# Estimates from a network trained on simulations for real and hypothetical materials

Q: What does ML-DFT (r2SCAN) give for Sn5NbRh4 (No. 123)?
A: The mean ε2 over 800–2500 nm (interband only, no Drude term) is 38.4.

Task: estimate the ML-DFT (r2SCAN) result for Sn2GdO6 (No. 136).
Answer: mean ε2 over 800–2500 nm (interband only, no Drude term) 3.2

Q: What does ML-DFT (r2SCAN) give for MoMnSi4 (C2/m)?
A: The mean ε2 over 800–2500 nm (interband only, no Drude term) is 8.0.

Task: estimate the ML-DFT (r2SCAN) result for Ba2Pt4Ga3Sb (No. 115).
Answer: mean ε2 over 800–2500 nm (interband only, no Drude term) 39.2

Task: estimate the ML-DFT (r2SCAN) result for LaHfZn2Ga (No. 44).
Answer: mean ε2 over 800–2500 nm (interband only, no Drude term) 33.6

Task: estimate the ML-DFT (r2SCAN) result for Hf4MnN2 (No. 63).
Answer: mean ε2 over 800–2500 nm (interband only, no Drude term) 30.3

Task: estimate the ML-DFT (r2SCAN) result for CeCoPd (No. 157).
Answer: mean ε2 over 800–2500 nm (interband only, no Drude term) 39.2

Q: What does ML-DFT (r2SCAN) give for Zn16Fe4Ag4Pd7Pt (No. 107)?
A: The mean ε2 over 800–2500 nm (interband only, no Drude term) is 46.5.

Q: What does ML-DFT (r2SCAN) give for CeMnFe3Si4 (No. 136)?
A: The mean ε2 over 800–2500 nm (interband only, no Drude term) is 36.7.

Task: estimate the ML-DFT (r2SCAN) result for Sc2Mn2Fe (No. 139).
Answer: mean ε2 over 800–2500 nm (interband only, no Drude term) 36.2

Task: estimate the ML-DFT (r2SCAN) result for Mg2RhZn6 (P-3m1).
Answer: mean ε2 over 800–2500 nm (interband only, no Drude term) 54.5

Q: What does ML-DFT (r2SCAN) give for Ti4Pt3Zn (Pmmm)?
A: The mean ε2 over 800–2500 nm (interband only, no Drude term) is 38.3.

Q: What does ML-DFT (r2SCAN) give for VZnSn4 (No. 124)?
A: The mean ε2 over 800–2500 nm (interband only, no Drude term) is 58.0.

Q: What does ML-DFT (r2SCAN) give for Hf3CoCu4Ni7Sn (No. 164)?
A: The mean ε2 over 800–2500 nm (interband only, no Drude term) is 43.6.

Q: What does ML-DFT (r2SCAN) give for Ni3In2W (No. 164)?
A: The mean ε2 over 800–2500 nm (interband only, no Drude term) is 36.6.

Q: What does ML-DFT (r2SCAN) give for CaYb4Ti2 (I4/mmm)?
A: The mean ε2 over 800–2500 nm (interband only, no Drude term) is 38.9.